These calculated values have been blurred a little, so none is exact

Compound & Symmetry & Case & Theory & Remark & Result \\
\hline
monoclinic HfO2 & - & aluminum atom occupying a hafnium site paired with an In_Hf substitution & approximate HSE06 & the host may rearrange around Al_Hf–In_Hf(0) & location of ε(0/-2) above the valence band edge 2.1 eV \\
silicon & - & Zn_Si substitutional defect in the first coordination shell of an interstitial Co atom & approximate HSE06 & - & binding energy, neutral complex from neutral partners 1.98 eV \\
4H-SiC & P63mc & Mg_Si-F_i complex & approximate HSE06 & - & stabilization energy of the pair in Mg_Si(0) + F_i(+1) → Mg_Si–F_i(+1) 2.03 eV \\
corundum (Al2O3) & - & nearest-neighbor pair of an O atom at an interstitial site and C replacing an Al atom & approximate HSE06 & some electrons of C_Al–O_i(-5) may be the host's own; C_Al–O_i(-5) may not be converged; C_Al–O_i(-7) is lower with its parts further apart; the host may rearrange around C_Al–O_i(-7); some electrons of C_Al–O_i(-7) may be the host's own; C_Al–O_i(-7) may not be converged & (-5/-7) level measured from the valence band maximum 7.57 eV \\
BN & F-43m & Sn_B–V_B complex, q = -2, zinc-blende & approximate r2SCAN & - & kinetic barrier to long-range diffusion (in all three dimensions) 4.06 eV \\
monoclinic ZrO2 & - & germanium in place of one zirconium atom beside a C_O substitution & approximate HSE06 & some electrons of C_O–Ge_Zr(-4) may be the host's own & transition level for -2/-4 relative to the VBM 4.64 eV \\
α-quartz SiO2 & - & Hf_Si-P_Si complex & approximate HSE06 & - & binding energy (positive if they attract) (Hf_Si(0) + P_Si(+1) → Hf_Si–P_Si(+1)) 0.71 eV \\